Machine-learning estimates, not calculations

[surrogate HSE06] crystalline InGaZnO4, with Ga and Zn ordered in rows, N_O-Ti_Ga pair: binding energy with pair and constituents neutral = 1.5 eV